Surrogate-model predictions

ML-predicted HSE06 gives the 1NN complex of substitutional Na on the Ga site with one Ti atom in place of a host Ga atom in zinc-blende GaAs (remark: shallow levels aren't counted) a position of the 0/-1 level above the VBM of 0.04 eV.
surrogate HSE06 predicts that Y on In's site next to interstitial Cr in bixbyite In2O3 (space group Ia-3) (remark: shallow levels aren't counted) has a +1/0 charge-state transition energy above the VBM of 2.57 eV.
estimated HSE06 predicts that an interstitial Ni atom in the first coordination shell of a single B atom replacing Ga in wurtzite GaN (remark: shallow levels aren't counted) has a transition level above valence band (+1/0) of 1.93 eV.
ML-HSE06 predicts that the Cu-on-Hf substitution with Li at a site normally held by Hf as its nearest neighbour in monoclinic HfO2 (remark: shallow levels aren't counted) has a ε(-4/-5) above the valence band maximum of 2.83 eV.